Machine-learning estimates, not calculations

Within ML-estimated HSE06, As on O's site next to Lu on Hf's site in monoclinic HfO2 (remark: shallow levels aren't counted) is found to have a +6/+4 ionization level above the VBM of 1.1 eV.

A nearest-neighbor pair of a F_O substitution and an As_O substitution in α-Al2O3 (space group R-3c) was studied in ML-HSE06 (remark: shallow levels aren't counted), where its transition level above valence band (+2/+1) equals 2.26 eV.